According to ML-DFT-r2SCAN, Hf3Cu2B (No. 123) has an imaginary part of the dielectric constant due to interband transitions at 1.25 eV of 24.0.